# Machine-learning estimates for known or invented materials (not calculations)

We ran ML-HSE06 on Co_Ca in dicalcium germanide (Pnma) (remark: further charges may be stable) and found that its (0/+1) thermodynamic transition level above the valence band edge is 0.01 eV.
We ran ML-r²SCAN+rVV10 with HSE06 band edges on O_S in SiSeS (Pna21) (remark: further charges may be stable) and found that its (0/+1) thermodynamic transition level above the valence band edge is 0.10 eV.
We ran ML-HSE06 on Re_W in CaWMo2S4 (P-1) (remark: further charges may be stable) and found that its (0/+1) thermodynamic transition level above the valence band edge is 1.15 eV.
We ran ML-r²SCAN with HSE06 band edges on N_i in Mg3WN4 (Pmn21) (remark: further charges may be stable) and found that its (0/+1) thermodynamic transition level above the valence band edge is 1.37 eV.
We ran ML-HSE06 on V_Ir in IrPS (P213) (remark: further charges may be stable) and found that its (0/+1) thermodynamic transition level above the valence band edge is 0.83 eV.
We ran ML-r²SCAN+rVV10 with HSE06 band edges on Br_Se in Ge4Se9 (Pca21) (remark: further charges may be stable) and found that its (0/+1) thermodynamic transition level above the valence band edge is 1.22 eV.
When interstitial O in CuCr2O4 (Pnma) is calculated with ML-HSE06 (remark: further charges may be stable), the (0/+1) thermodynamic transition level above the valence band edge is 0.46 eV.
When N_O in MnSeO (F222) is calculated with ML-HSE06 (remark: further charges may be stable), the (0/+1) thermodynamic transition level above the valence band edge is 0.06 eV.
We ran ML-r²SCAN+rVV10 with HSE06 band edges on O on P's site in Sr2CaAl2P4 (P-3m1) (remark: further charges may be stable) and found that its (0/+1) thermodynamic transition level above the valence band edge is 1.11 eV.
When S_P in zinc diphosphide (P21/c) is calculated with ML-r²SCAN with HSE06 band edges (remark: further charges may be stable), the (0/+1) thermodynamic transition level above the valence band edge is 0.59 eV.
We ran ML-r²SCAN with HSE06 band edges on N_O in Ba2GaNbO6 (Fm-3m) (remark: further charges may be stable) and found that its (0/+1) thermodynamic transition level above the valence band edge is 1.46 eV.
We ran ML-r²SCAN+rVV10 with HSE06 band edges on V_Sb in K3Rb2In2Sb9 (P1) (remark: further charges may be stable) and found that its (0/+1) thermodynamic transition level above the valence band edge is 0.51 eV.